Estimated by a model fitted to DFT

estimated r2SCAN+rVV10 gives Co2MnSi(111)/MgSiAs2(110) (remark: this method failed a lab check: work of separation) an interfacial work of separation of 2.79 J/m².
estimated r2SCAN+rVV10 predicts that Fm-3m Ni(111) on Fddd TiGe2(111) has an interfacial work of separation of 3 J/m².
estimated r2SCAN+rVV10 gives FeRh(110)/LaLuO3(100) (remark: this method failed a lab check: work of separation) an interfacial work of separation of 1.87 J/m².
estimated r2SCAN+rVV10 gives TaN(10-10) [P-62m]/Re(10-11) an interfacial work of separation of 4.69 J/m².
estimated r2SCAN+rVV10 gives Fm-3m Au(100) on Cmcm AgCuS(010) (remark: this method failed a lab check: work of separation) an interfacial work of separation of 1.32 J/m².
estimated r2SCAN+rVV10 predicts that BaSi2O5(100)/Bi2O2Se(101) has an interfacial work of separation of 0.45 J/m².
estimated r2SCAN+rVV10 gives Na(100)/Pd2B(010) an interfacial work of separation of 1.78 J/m².
estimated r2SCAN+rVV10 gives PtSb(10-11)/TiAl(110) an interfacial work of separation of 3.21 J/m².
estimated r2SCAN+rVV10 gives IrGe4(10-11)/BiCuS2(001) (remark: this method failed a lab check: work of separation) an interfacial work of separation of 0.64 J/m².
estimated r2SCAN+rVV10 gives I4/mmm HfH2(101) on P-62m CaAgP(10-10) (remark: this method failed a lab check: work of separation) an interfacial work of separation of 1.84 J/m².
estimated r2SCAN+rVV10 predicts that MgAg(100)/Ru(10-10) has an interfacial work of separation of 3.2 J/m².
estimated r2SCAN+rVV10 gives HfH2(101)/RbLuS2(0001) (remark: this method failed a lab check: work of separation) an interfacial work of separation of 0.19 J/m².
estimated r2SCAN+rVV10 predicts that ZnO(11-20)/t-ZrO2(100) has an interfacial work of separation of 1.31 J/m².
estimated r2SCAN+rVV10 predicts that Nb3Pt(100)/rock-salt NbN(100) has an interfacial work of separation of 3.31 J/m².
estimated r2SCAN+rVV10 predicts that NiGe(101)/CuInS2(101) (remark: this method failed a lab check: work of separation) has an interfacial work of separation of 1.37 J/m².
estimated r2SCAN+rVV10 predicts that Pbcn V2C(110) on Fm-3m HfO2(110) (remark: this method failed a lab check: work of separation) has an interfacial work of separation of 3.47 J/m².
estimated r2SCAN+rVV10 predicts that Pm-3m MgAu(100) on P-6m2 ZrTe(11-20) has an interfacial work of separation of 1.59 J/m².
estimated r2SCAN+rVV10 predicts that InTe(100)/ZnSnSb2(110) (remark: this method failed a lab check: work of separation) has an interfacial work of separation of 0.56 J/m².
estimated r2SCAN+rVV10 predicts that Pd4Se(001)/SrO(100) (remark: this method failed a lab check: work of separation) has an interfacial work of separation of 1.82 J/m².
estimated r2SCAN+rVV10 gives Ca4Sb2O(001)/MgWO4(010) an interfacial work of separation of 0.94 J/m².
estimated r2SCAN+rVV10 gives the CuAu(101)/Si3N4(0001) (β-silicon nitride type) interface (remark: this method failed its lab check) an interfacial work of separation of 1.31 J/m².
estimated r2SCAN+rVV10 gives NbRh3(111)/YB12(111) an interfacial work of separation of 5.99 J/m².
estimated r2SCAN+rVV10 gives P63/mmc NiSb(0001) on F-43m AlP(111)A (remark: this method failed a lab check: work of separation) an interfacial work of separation of 3 J/m².
estimated r2SCAN+rVV10 predicts that Ru7B3(10-10)/La10Si8O3(10-10) has an interfacial work of separation of 3.46 J/m².
estimated r2SCAN+rVV10 predicts that Ir(100)/TaNi3(100) has an interfacial work of separation of 5.67 J/m².
estimated r2SCAN+rVV10 predicts that Mo(110) on NaF(110) (rock salt structure) (remark: this method failed a lab check: a work of adhesion's change between two substrates) has an interfacial work of separation of 0.63 J/m².
estimated r2SCAN+rVV10 predicts that R-3 ZnPdF6(0001) on P63mc BeO(11-20) has an interfacial work of separation of 0.62 J/m².
estimated r2SCAN+rVV10 gives Pd2Si(11-21)/BaNiO3(10-10) (remark: this method failed a lab check: work of separation) an interfacial work of separation of 1.2 J/m².
estimated r2SCAN+rVV10 gives ZrSiS(001)/Zr2Se(010) an interfacial work of separation of 1.59 J/m².
estimated r2SCAN+rVV10 gives Co2FeAl(100)/Nd2O2Se(01-11) (remark: this method failed a lab check: work of separation) an interfacial work of separation of 1.8 J/m².
estimated r2SCAN+rVV10 predicts that Ag2F(10-10)/ZnSnAs2(100) (remark: this method failed a lab check: work of separation) has an interfacial work of separation of 1.53 J/m².
estimated r2SCAN+rVV10 gives Im-3m Mo(110) on Im-3m Cr(100) an interfacial work of separation of 3.79 J/m².